# Surrogate-model predictions for materials that may not exist

| Formula | Space group | System | Method | Remark | Result |
|---|---|---|---|---|---|
| CsK3Ta2Tl2O8 | C2/c | - | ML-r²SCAN+rVV10 | - | hole mass 2.9 m_e |
| Sb4S2Se(0001) slab | R-3m | - | ML-r²SCAN+D4 | - | surface energy 0.1 J m-2 |
| YRh7(110) slab | Fm-3m | - | ML-r2SCAN meta-GGA | - | surface energy 2.1 J m-2 |
| orthorhombic GeAsSe (001)/cubic ZnS (110), lattice match 2 | - | - | ML-r²SCAN+rVV10 | this method failed a lab check | work per unit area to separate the interface into two free surfaces 0.3 J m-2 |
| La3Y3Si4Ni4Ir14 | Imm2 | - | ML-r²SCAN, quasi-harmonic to first order | - | average linear CTE at 300 K (r2SCAN) 8 ppm/°C |
| ZnInGaZrN4 | I-4 | temperature: 300 | ML-r2SCAN meta-GGA | - | isotope-pure κ_ph at T = 300 K, averaged over directions (BTE, r2SCAN) 36 W/m·K |
| Ba2SrGa2 | P2/m | - | ML-r2SCAN meta-GGA | - | estimated band-gap energy 0.0 eV |
| Rb6Ga2RuO12 | C2/m | - | ML-r2SCAN meta-GGA | - | estimated band-gap energy 0.4 eV |
| TiNbN2 | R-3m | - | ML-DFT (PBEsol) | - | enthalpy of formation -1.6 eV atom⁻¹ |
| Co2HfSnO6 | Pm | - | ML-r²SCAN+U | - | bulk modulus 174 GPa |
| ZrN (100)/1L-MoTe2 contact | - | - | ML-r²SCAN+rVV10 with HSE06 band edges | this method failed a lab check | φ_Bn 0.4 eV |
| Sr5GeTe6 | C2/m | - | ML-r²SCAN+rVV10 | - | hole mass 2.1 m_e |
| BaMg3SO3 | P1 | tantalum at the magnesium position | ML-HSE06 hybrid DFT | further charges may be stable | (1+/0) level relative to the valence band maximum 3.9 eV |
| TlAl(TeO3)2 | R-3 | - | ML-r2SCAN meta-GGA | - | effective mass of electrons 1.0 m_e |
| Ti5Mn11BiP6Pb | I-42d | - | ML-r2SCAN meta-GGA | without LO-TO splitting | maximum zone-center phonon frequency (no LO-TO splitting) 386 cm-1 |
| GeW4Si3 | I4/mcm | (100) surface | ML-r2SCAN meta-GGA | - | work function Φ 4.4 eV |